tetragonal AlGa₂LaAs₄ (space group I4̄2m) by ML-HSEsol => electronic permittivity 12.5
monoclinic Tc₂LiK₃O₆ (space group C2/m) by ML-DFT (r2SCAN) => hole mass 8.9 m_e
trigonal Cu₂SrGeS₄ (space group P3₂21), Al-on-Ge substitution by ML-r²SCAN with HSE06 band edges (remark: further charges may be stable) => transition level above valence band (0/-1) 0.15 eV
Y₇₃N₂₇ glass (1.892 g/cc) by ML-DFT (r2SCAN) (remark: a learned potential made the glass) => static dielectric constant 16.0
RbSrVPdF10 (space group P21/c) by ML-DFT (r2SCAN) => formation energy -3.01 eV per atom
InP/Ga₀.₅₆₂₅In₀.₄₃₇₅As interface on a (001) GaP substrate by ML-HSE06 + spin-orbit coupling (remark: this method failed a lab check) => electron barrier from the first layer into the second -0.02 eV
amorphous Sb15In13Se42Te30 by ML-r²SCAN+D3 (remark: a learned potential made the glass) => formation energy -0.21 eV/atom
trigonal Sr₃O₄ (space group P3̄1m) by ML-DFT (r2SCAN) => shear modulus 42.2 GPa
Si₁₁C₆₉N₁₃H₇ glass (at.%, 2.307 g/cc) by ML-r²SCAN+rVV10 (remark: a learned potential made the glass) => formation energy 0.22 eV/atom
Ir2Al3 (space group Ia-3d) by ML-DFT (r2SCAN) => predicted band gap 0.00 eV
a-MgSiLaOxNy (Mg:Si:La = 48:45:7, O:N = 21:79) by ML-r²SCAN+rVV10 (remark: a learned potential made the glass) => density 3.31 g/cm³
(102)-oriented tetragonal MoPtAcO surface (space group P4/nmm) by ML-DFT (r2SCAN) => work function 3.05 eV
amorphous Nb0.8Zr0.2O2.4 on 4H-SiC by ML-r²SCAN with hybrid band edges (remark: a learned potential made the glass; this method failed a lab check) => electron barrier -0.16 eV
Pb₀.₅Sr₀.₅ZrO₃/BaSnO₃ interface on a (001) LaInO₃ substrate by an ML model of a dielectric-dependent hybrid + spin-orbit coupling (remark: this method failed a lab check) => electron barrier from the first layer into the second -2.59 eV
Rh, dilute Si dopant by ML-DFT (r2SCAN) => heat of solution from its element -1.57 eV
monoclinic AlCo₂LaO₅ (space group C2/c) by ML-r²SCAN+U => static dielectric constant 17.1
LaAl2Co4Rh4 (space group Imm2) by ML-DFT (r2SCAN) => plasma frequency 3.16 eV
Si₀.₆₁Y₀.₃₉O₀.₄₉₂N₀.₈₇₅ glass by ML-r²SCAN with HSE06's shift (remark: a learned potential made the glass; this method failed a lab check) => predicted Tauc gap 4.16 eV
ZnSO4 (space group Cmcm), Li on Zn's site by ML-r²SCAN with HSE06 band edges (remark: further charges may be stable) => transition level above valence band (0/-1) 1.21 eV
orthorhombic ordered In₀.₁₂₅Ga₀.₃₇₅Al₀.₅ (space group Imm2) by ML-DFT (r2SCAN) => predicted band gap 0.00 eV
triclinic TaYON₂ (space group P1), Y self-interstitial by ML-hybrid DFT (HSE06) (remark: further charges may be stable) => transition level above valence band (+1/0) 2.42 eV
amorphous Zn54Hf46 oxide by ML-r²SCAN+rVV10 (remark: a learned potential made the glass) => formation energy -2.75 eV/atom
GaN (0001) contacted by MoNi₄ by ML-DFT (r2SCAN) => interface energy 2.07 J/m²
cubic C₈H₁₀N₄Br₅ (space group Ia3̄) by ML-r²SCAN+rVV10 => electron effective mass 7.3 electron masses